Estimates from a network trained on simulations for known or invented materials (not first-principles results)

With ML-DFT (r2SCAN), we obtain for Mn2CuAg [Fm-3m] a density of states at the Fermi level of 0.46 per eV per atom.
Calculations on Lu2Te [P-3m1] with ML-r²SCAN+rVV10 yield a density of states at the Fermi level of 0.55 per eV per atom.
With ML-DFT (r2SCAN), we obtain for SrSnSb [No. 194] a density of states at the Fermi level of 0.33 per eV per atom.
With ML-DFT (r2SCAN), we obtain for LaMg3Ni2 [No. 12] a density of states at the Fermi level of 0.53 per eV per atom.
Calculations on Sr2Al3In4Si [No. 115] with ML-DFT (r2SCAN) yield a density of states at the Fermi level of 0.22 per eV per atom.
Calculations on LaLu7Sc8C12 [No. 187] with ML-DFT (r2SCAN) yield a density of states at the Fermi level of 0.20 per eV per atom.
Calculations on Y3Mn6Ni2Pd4 [C222] with ML-DFT (r2SCAN) yield a density of states at the Fermi level of 0.60 per eV per atom.
With ML-DFT (r2SCAN), we obtain for Sr2Ir3AuSi4 [P-4m2] a density of states at the Fermi level of 0.54 per eV per atom.
With ML-DFT (r2SCAN), we obtain for Ca4CuGa12 [Im-3m] a density of states at the Fermi level of 0.36 per eV per atom.
Calculations on Mg4CuIn4 [No. 137] with ML-DFT (r2SCAN) yield a density of states at the Fermi level of 0.37 per eV per atom.
With ML-DFT (r2SCAN), we obtain for Mg2Sb5PtSe12 [C2] a density of states at the Fermi level of 0.19 per eV per atom.
Calculations on RePtB3 [No. 63] with ML-DFT (r2SCAN) yield a density of states at the Fermi level of 0.21 per eV per atom.